Estimated by a model fitted to DFT

carbon (space group Fd-3m), nearest-neighbor Ag_C–B_C pair | ML-predicted HSE06 | binding energy (positive if they attract) (Ag_C(+1) + B_C(-1) + h⁺ → Ag_C–B_C(+1)): 3.3 eV
wurtzite aluminium nitride (space group P6_3mc), nearest-neighbor Ga_Al–Sn_Al pair | ML-predicted HSE06 | binding energy (positive if they attract) (Fermi level at the conduction band's bottom): 0.06 eV
monoclinic HfO2 (space group P21/c), interstitial Cu next to interstitial Ni | ML-predicted HSE06 | binding energy (positive if they attract) (between neutral defects): 0.56 eV
4H-carborundum (space group P6_3mc), nearest-neighbor As_Si–Sc_C pair | ML-HSE06 | binding energy (positive if they attract) (Fermi level at mid-gap): 1.23 eV
zinc-blende indium monophosphide, nearest-neighbor Te_P–Co_i pair | ML-predicted HSE06 | binding energy (positive if they attract) (Fermi level at mid-gap): -0.35 eV
tetragonal SrTiO3 (space group I4/mcm), Ca on Sr's site next to interstitial vanadium (V, which isn't a vacancy) | surrogate HSE06 | binding energy (positive if they attract) (Fermi level at mid-gap): 0.16 eV
diamond cubic Si (space group Fd-3m), Se on Si's site next to interstitial Co | estimated HSE06 | binding energy (positive if they attract) (between neutral defects): 0.63 eV
low quartz (silicon(IV) oxide), nearest-neighbor Al_Si–Se_O pair | ML-predicted HSE06 | binding energy (positive if they attract) (Al_Si(0) + Se_O(+2) → Al_Si–Se_O(+2)): 3.24 eV